- hexagonal GaS(0001)/monoclinic ZrTe3(001) junction: ML-r²SCAN+rVV10 (remark: this method failed a lab check) work of separation 0.22 J/m²
- Pm-3n Mo3Ga(100) on P-31c Ti6O(10-10): ML-r²SCAN+rVV10 (remark: this method failed a lab check) work of separation 4.50 J/m²
- orthorhombic PdSi(101)/cubic CaO(100) junction: ML-r²SCAN+rVV10 (remark: this method failed a lab check) work of separation 1.01 J/m²
- hexagonal Hf(0001)/hexagonal InN(10-10) junction: ML-r²SCAN+rVV10 (remark: this method failed a lab check) work of separation 4.01 J/m²
- orthorhombic HfSi(001)/tetragonal CuGaS2(101) junction: ML-r²SCAN+rVV10 (remark: this method failed a lab check) work of separation 1.56 J/m²
- cubic BaF2(111)/thortveitite-type In2Si2O7(110) junction: ML-r²SCAN+rVV10 (remark: this method failed a lab check) work of separation 0.96 J/m²
- I4/mmm In(110) on C2/c BiVO4(010): ML-r²SCAN+rVV10 (remark: this method failed a lab check) work of separation 0.57 J/m²
- Im-3m Mo(100) on C2/c SrAl4O7(110): ML-r²SCAN+rVV10 (remark: this method failed a lab check) work of separation 1.94 J/m²